Q: What does ML-r2SCAN+rVV10 give for monolayer WSe2 on Rh(111)?
A: The unrelaxed interfacial cleavage energy is 1.26 J m-2.

Q: What does ML-r2SCAN+rVV10 give for monolayer MoSSe (S side down) on NbSe2?
A: The unrelaxed interfacial cleavage energy is 0.31 J m-2.

Q: What does ML-r2SCAN+rVV10 give for monolayer TiS3/TiS2?
A: The unrelaxed interfacial cleavage energy is 0.28 J m-2.

Q: What does ML-r2SCAN+rVV10 give for monolayer BiOCl/TiSe2?
A: The unrelaxed interfacial cleavage energy is 0.22 J m-2.

Q: What does ML-r2SCAN+rVV10 give for monolayer PdS2 on CoSi2(110)?
A: The unrelaxed interfacial cleavage energy is 1.70 J m-2.

Task: estimate the ML-r2SCAN+rVV10 result for monolayer SnS/PdBi2.
Answer: unrelaxed interfacial cleavage energy 0.41 J m-2

Q: What does ML-r2SCAN+rVV10 give for monolayer Bi2Se3/Os (0001)?
A: The unrelaxed interfacial cleavage energy is 2.55 J m-2.

Task: estimate the ML-r2SCAN+rVV10 result for monolayer SnO on HfSiS.
Answer: unrelaxed interfacial cleavage energy 0.25 J m-2

Q: What does ML-r2SCAN+rVV10 give for monolayer WSSe (S side down)/Ti2CCl2?
A: The unrelaxed interfacial cleavage energy is 0.29 J m-2.

Task: estimate the ML-r2SCAN+rVV10 result for monolayer GeSe/CoSi2 (110).
Answer: unrelaxed interfacial cleavage energy 1.85 J m-2

Task: estimate the ML-r2SCAN+rVV10 result for monolayer MoSSe (S side down)/Ni (111).
Answer: unrelaxed interfacial cleavage energy 1.48 J m-2

Task: estimate the ML-r2SCAN+rVV10 result for monolayer HfS2/Td-WTe2.
Answer: unrelaxed interfacial cleavage energy 0.25 J m-2

Q: What does ML-r2SCAN+rVV10 give for monolayer SnS2/Cu (110)?
A: The unrelaxed interfacial cleavage energy is 4.36 J m-2.

Q: What does ML-r2SCAN+rVV10 give for monolayer α-In2Se3 (tetrahedral In down)/Sb (0001)?
A: The unrelaxed interfacial cleavage energy is 0.22 J m-2.

Q: What does ML-r2SCAN+rVV10 give for monolayer GaS/Rh (110)?
A: The unrelaxed interfacial cleavage energy is 1.44 J m-2.

Q: What does ML-r2SCAN+rVV10 give for monolayer ZrS3/Pt3Sn (111)?
A: The unrelaxed interfacial cleavage energy is 0.86 J m-2.

Q: What does ML-r2SCAN+rVV10 give for monolayer antimonene/Au (100)?
A: The unrelaxed interfacial cleavage energy is 1.07 J m-2.

Task: estimate the ML-r2SCAN+rVV10 result for monolayer phosphorene/Ir (111).
Answer: unrelaxed interfacial cleavage energy 3.42 J m-2

Q: What does ML-r2SCAN+rVV10 give for monolayer HfSe2/TiSe2?
A: The unrelaxed interfacial cleavage energy is 0.25 J m-2.

Q: What does ML-r2SCAN+rVV10 give for monolayer WSSe (S side down)/IrTe2?
A: The unrelaxed interfacial cleavage energy is 0.31 J m-2.

Task: estimate the ML-r2SCAN+rVV10 result for monolayer PdS2/Re (10-10).
Answer: unrelaxed interfacial cleavage energy 5.27 J m-2

Task: estimate the ML-r2SCAN+rVV10 result for monolayer α-In2Se3 (tetrahedral In down) on Sn(101).
Answer: unrelaxed interfacial cleavage energy 0.28 J m-2

Q: What does ML-r2SCAN+rVV10 give for monolayer ZrNCl/Ti (0001)?
A: The unrelaxed interfacial cleavage energy is 1.57 J m-2.

Task: estimate the ML-r2SCAN+rVV10 result for monolayer MoSSe (S side down)/TaC (100).
Answer: unrelaxed interfacial cleavage energy 0.82 J m-2